Calculated results with some random noise added

At the approximate r2SCAN level, the Cu interstitial, q = +1 in ZnTe (zinc-blende) shows a migration barrier (in all three dimensions) of 0.48 eV.
At the approximate r2SCAN level, La_i with charge +3 in diamond (remark: In r2SCAN, with 2 unpaired electrons, a form that isn't compact lies up to 1.6 eV below the one that the barrier counts from) shows an energy barrier for diffusion (excluding formation) (in all three dimensions) of 3.18 eV.
At the approximate r2SCAN level, N on interstitial sites in the -3 charge state in HfO2 (polar orthorhombic) (remark: r2SCAN's barrier changed by -0.35 eV from the smaller supercell to the larger, so it may not be converged in the cell's size) shows a hopping barrier for long-range diffusion (along [0 0 1]) of 1.25 eV.
At the approximate HSE06 level, Sn interstitial, q = +2 in BN (F-43m) (zinc-blende) shows a migration barrier (in all three dimensions) of 6.97 eV.